{"formula": "rocksaline MgWN2", "xc": "ML-r²SCAN", "m_pol (holes) [m₀]": 0.370}
{"formula": "ordered InTe0.5S2.5", "sg": "I-4, tetragonal", "xc": "ML-r²SCAN+rVV10 and r²SCAN", "m_pol (holes) [m₀]": 3.13}
{"formula": "Ag2HgSiTeS3", "sg": "Cm", "xc": "ML-r²SCAN", "m_pol (holes) [m₀]": 0.99}
{"formula": "Nb1 O32 Zr15", "sg": "P1, triclinic", "xc": "ML-r²SCAN", "m_pol (holes) [m₀]": 9.5}
{"formula": "O20 Sn7 Ti3", "sg": "Cmmm, orthorhombic", "xc": "ML-r²SCAN", "m_pol (holes) [m₀]": 3.00}
{"formula": "Cd3 Hg3 Se2 Te4", "sg": "Pna2_1, orthorhombic", "xc": "ML-r²SCAN+rVV10 and r²SCAN", "m_pol (holes) [m₀]": 0.49}
{"formula": "K6SeI4", "sg": "P4/mnc", "xc": "ML-r²SCAN+rVV10 and r²SCAN", "m_pol (holes) [m₀]": 9.0}
{"formula": "Mo3 N2 Se4", "sg": "P-6m2, hexagonal", "xc": "ML-r²SCAN+rVV10 and r²SCAN", "m_pol (holes) [m₀]": 0.91}
{"formula": "O7 Sn1 Ti1 W1", "sg": "Cm, monoclinic", "xc": "ML-r²SCAN", "m_pol (holes) [m₀]": 5.5}
{"formula": "Ag1 Sc1 Se1 Sr1 Te2", "sg": "Cmcm, orthorhombic", "xc": "ML-r²SCAN+rVV10 and r²SCAN", "m_pol (holes) [m₀]": 0.44}
{"formula": "BaIn2Te4", "sg": "P4/nbm", "xc": "ML-r²SCAN+rVV10 and r²SCAN", "m_pol (holes) [m₀]": 0.74}
{"formula": "Ta2Sb6W4S21", "sg": "Imm2", "xc": "ML-r²SCAN+rVV10 and r²SCAN", "m_pol (holes) [m₀]": 1.60}
{"formula": "Mg3SnTe4", "sg": "I-42m", "xc": "ML-r²SCAN+rVV10 and r²SCAN", "m_pol (holes) [m₀]": 1.10}
{"formula": "SrAg2SiSeTe3", "sg": "P1", "xc": "ML-r²SCAN", "m_pol (holes) [m₀]": 0.37}
{"formula": "B2 Ra1 Te4", "sg": "I-43m, cubic", "xc": "ML-r²SCAN+rVV10 and r²SCAN", "m_pol (holes) [m₀]": 0.91}
{"formula": "Bi2Cr3O12", "sg": "C2/c", "xc": "ML-r²SCAN", "m_pol (holes) [m₀]": 6.3}
{"formula": "Ca2 O5 Sc2", "sg": "C2/m, monoclinic", "xc": "ML-r²SCAN", "m_pol (holes) [m₀]": 4.5}
{"formula": "O1 Se3 Te1", "sg": "P1, triclinic", "xc": "ML-r²SCAN+rVV10 and r²SCAN", "m_pol (holes) [m₀]": 1.52}
{"formula": "Ba1 O12 Pt2 Ra7", "sg": "P2/m, monoclinic", "xc": "ML-r²SCAN", "m_pol (holes) [m₀]": 4.6}
{"formula": "Li2 O1 S3 Si1 Sr1", "sg": "P1, triclinic", "xc": "ML-r²SCAN", "m_pol (holes) [m₀]": 3.14}
{"formula": "Pt1 Sn1 Zr1", "sg": "P3, trigonal", "xc": "ML-r²SCAN", "m_pol (holes) [m₀]": 1.20}
{"formula": "Cd1 Ge1 O4 Zn1", "sg": "P4_122, tetragonal", "xc": "ML-r²SCAN", "m_pol (holes) [m₀]": 5.9}
{"formula": "GaO", "sg": "R3m", "xc": "ML-r²SCAN+rVV10 and r²SCAN", "m_pol (holes) [m₀]": 1.01}
{"formula": "CsYU3Ag3SeS10", "sg": "I-4", "xc": "ML-r²SCAN+rVV10 and r²SCAN", "m_pol (holes) [m₀]": 3.11}
{"formula": "chalcopyrite lithium gallium diselenide", "xc": "ML-r²SCAN+rVV10 and r²SCAN", "m_pol (holes) [m₀]": 0.66}
{"formula": "C1 Ga2 Mg1 O5 S1", "sg": "R-3, rhombohedral", "xc": "ML-r²SCAN", "m_pol (holes) [m₀]": 13.9}
{"formula": "Na2 Pb3 S4", "sg": "C2/c, monoclinic", "xc": "ML-r²SCAN", "m_pol (holes) [m₀]": 1.02}
{"formula": "Li1 S1 Te1 Y1", "sg": "R-3m, rhombohedral", "xc": "ML-r²SCAN+rVV10 and r²SCAN", "m_pol (holes) [m₀]": 0.99}
{"formula": "zinc diphosphide", "sg": "I4_122, tetragonal", "xc": "ML-r²SCAN", "m_pol (holes) [m₀]": 0.368}
{"formula": "Ca3 O3 Pr1 Sb1", "sg": "P6_3/mmc, hexagonal", "xc": "ML-r²SCAN", "m_pol (holes) [m₀]": 0.75}
{"formula": "Al2 Be1 S3 Se1", "sg": "P1, triclinic", "xc": "ML-r²SCAN", "m_pol (holes) [m₀]": 1.42}
{"formula": "Co1 O6 Sm1 Te1", "sg": "P312, trigonal", "xc": "ML-r²SCAN+U", "m_pol (holes) [m₀]": 12.5}